Provenance: each value below was estimated by a machine-learned model emulating the named method, and none was calculated or measured. Some random noise has been added.

For the relaxed work of separation for the interface between CuPd (110) and RuO2 (100) containing 1.3e15 H atoms per square centimetre (remark: not checked against measurements), the estimated r2SCAN meta-GGA value is 1.1 J m-2.
We report the estimated r2SCAN meta-GGA work of separation for the Co (0001)/N-ended MoN (11-20) boundary decorated with 0.52 ML of O (remark: not checked against measurements) as about 0.5 J m-2.
In this work, the film-substrate work of separation (including relaxation, with the impurity remaining on the surface where it is more stable) for Au (001) on IrSi (011) with C at 3.4 atoms per nm² trapped beneath the film (remark: not checked against measurements) at the estimated r2SCAN meta-GGA level is 1.7 J m-2.
[estimated HSE06 hybrid DFT] The association energy (isolated defects minus complex) for neutral defects for a pair made of interstitial H and a substitutional Cu impurity at the Si site (H_{i}–Cu_{Si}) in 3C-silicon carbide (F-43m) is 3.4 eV.
Note on an interface between ZrAg (relaxed from COD 1509569) and Ge (100) containing an extra Pd atom between lattice sites (remark: an idealized interface): segregation energy (final minus initial energy as the dopant leaves the semiconductor interior for the best interface site) with estimated r2SCAN meta-GGA is -2.33 eV.
Estimated binding energy of the added interstitial for Si containing an interstitial F atom attached to a monovacancy with three Sb substituted in its first shell (remark: all defects neutral) (estimated HSE06 hybrid DFT): 2.5 eV.
If estimated r2SCAN meta-GGA is used for an interstitial Mo atom at the interface of LaGe (relaxed from COD 7222537) on Si (100) (remark: an idealized interface), the resulting minimum segregation energy (interface minus semiconductor interior, at the most favourable site) is -1.9 eV.
Estimated Eb for neutral pair from neutral constituents (positive means attraction) for interstitial Ag adjacent to a substitutional Bi impurity at the Zr site in monoclinic zirconia (estimated HSE06 hybrid DFT): about 1.2 eV.
For Ir (001) in contact with Nb2C (01-11) across an interface containing 9.6 C atoms per square nanometre (remark: this method has passed no lab check, and failed one on pairs that react), we find the estimated r²SCAN+rVV10 impurity-modified work of separation to be 4.3 J m-2.
Evaluating the relaxed separation energy per unit area for an interface holding a sheet density of 1.0e15 S atoms per cm² between Ir (111) and OsO2 (110) (remark: not checked against measurements) with estimated r2SCAN meta-GGA gives 1.01 J m-2.
System: the W (110)/S-ended Ti2SC (0001) stack with an amount of Ti equivalent to 1 ML between the layers (remark: this method has passed no lab check, and failed one on pairs that react); functional: estimated r²SCAN+rVV10; relaxed separation energy per unit area: 3.87 J m-2.
Using estimated r2SCAN meta-GGA, we find that the work of separation (relaxed, with the impurity staying on whichever surface gives the lower energy) for an overlayer of NiAl (110) on Ti-ended TiB2 (0001) with 8.0 atoms/nm² of C at the buried interface (remark: not checked against measurements) is 3.84 J m-2.
For one Ag atom in an interstitial position at the boundary between Ge (100) and a film of HfSn (remark: an idealized interface), estimated r2SCAN meta-GGA gives the segregation energy (negative when the best interface site is more stable than a site inside the semiconductor) as about -2.2 eV.
For Mg occupying one Si site placed at the Nb3In-on-Si (111) interface (remark: an idealized interface), the segregation energy (minimum dopant energy over interface sites minus its energy within the semiconductor) expected from estimated r2SCAN meta-GGA is -3.8 eV.
Note that the estimated HSE06 hybrid DFT E_bind (positive means attraction) for neutral pair from neutral constituents for Nb at the Si position next to Bi at the Ge position in zinc-blende SiGe (alloy with ordered site occupancy) is 1.4 eV.
